Estimates for ideal, clean interfaces

ML-estimated r2SCAN+rVV10 run on I-42d CuAlS2(101) covered by R-3 CaPtF6(01-12) finished: work of separation per unit area = 0.86 J/m²
ML-estimated r2SCAN+rVV10 run on Cmcm FeAl6(100) on Im-3m Mo(110) finished: work of separation per unit area = 4.05 J/m²
ML-estimated r2SCAN+rVV10 run on Fd-3m YIr2(110) covered by Pnnm NiSb2(010) finished: work of separation per unit area = 2.84 J/m²
ML-estimated r2SCAN+rVV10 run on P-3m1 ZrTe2(0001) on Cmc21 Al4CO4(110) (remark: this method failed a lab check: work of separation) finished: work of separation per unit area = 0.25 J/m²
ML-estimated r2SCAN+rVV10 run on Fm-3m KCl(110) on Fm-3m PbSe(100) finished: work of separation per unit area = 0.34 J/m²
ML-estimated r2SCAN+rVV10 run on I4/mmm Ca4P2O(001) covered by Cmce KO(010) finished: work of separation per unit area = 1.07 J/m²
ML-estimated r2SCAN+rVV10 run on P63/mmc Ru(0001) covered by P63/mcm Zr5Si3(0001) finished: work of separation per unit area = 4.52 J/m²
ML-estimated r2SCAN+rVV10 run on Pm-3m TmAu(100) covered by P-62m Pt2Ge(10-10) finished: work of separation per unit area = 4.12 J/m²
ML-estimated r2SCAN+rVV10 run on Pnma YCuS2(100) covered by Fm-3m Al(111) (remark: this method failed a lab check: work of separation) finished: work of separation per unit area = 0.58 J/m²
ML-estimated r2SCAN+rVV10 run on Pnma Sr2Sn(100) covered by I4/mmm Pt2Si(112) (remark: this method failed a lab check: work of separation) finished: work of separation per unit area = 2.15 J/m²
ML-estimated r2SCAN+rVV10 run on Fm-3m LiF(100) covered by F-43m AlSb(100) finished: work of separation per unit area = 0.37 J/m²
ML-estimated r2SCAN+rVV10 run on Fm-3m MgO(100) covered by P4132 Mo3Al2C(100) (remark: this method failed a lab check: work of separation) finished: work of separation per unit area = 1.54 J/m²
ML-estimated r2SCAN+rVV10 run on Pm-3n Nb3Ge(111) covered by Fm-3m Au(111) finished: work of separation per unit area = 3.37 J/m²
ML-estimated r2SCAN+rVV10 run on spinel-type MgAl2O4(001)/Fe(110) interface (remark: this method failed a lab check: a work of adhesion's change between two substrates) finished: interface separation energy = 1.08 J/m²
ML-estimated r2SCAN+rVV10 run on P63/mmc Ti2AlC(0001) covered by Pm-3m LaB6(111) finished: work of separation per unit area = 3.56 J/m²
ML-estimated r2SCAN+rVV10 run on Fm-3m HfC(100) on P-421m BaS3(100) (remark: this method failed a lab check: work of separation) finished: work of separation per unit area = 1.25 J/m²
ML-estimated r2SCAN+rVV10 run on I-42d CuGaTe2(110) covered by Pm-3m Ni3Si(110) (remark: this method failed a lab check: work of separation) finished: work of separation per unit area = 2.5 J/m²
ML-estimated r2SCAN+rVV10 run on P63/mmc Dy(10-10) on Pnma Ru2Si(100) finished: work of separation per unit area = 4.31 J/m²
ML-estimated r2SCAN+rVV10 run on P6/mmm ScB2(10-11) covered by Fd-3m LiGa(100) finished: work of separation per unit area = 2.2 J/m²
ML-estimated r2SCAN+rVV10 run on Fm-3m ThSe(100) on Pm-3m TiIr3(110) finished: work of separation per unit area = 3.39 J/m²
ML-estimated r2SCAN+rVV10 run on P63/mmc NiAs(10-10) covered by I41/amd Mo2N(001) finished: work of separation per unit area = 2.2 J/m²
ML-estimated r2SCAN+rVV10 run on I4/mcm Zr2Ni(101) covered by Pnma ZrPtGe(100) finished: work of separation per unit area = 3.43 J/m²
ML-estimated r2SCAN+rVV10 run on F-43m ScPdSb(100) covered by Pnnm NiSb2(101) (remark: this method failed a lab check: work of separation) finished: work of separation per unit area = 1.74 J/m²
ML-estimated r2SCAN+rVV10 run on Cmcm CaAg(001) covered by P4/mbm V3B2(201) finished: work of separation per unit area = 2.29 J/m²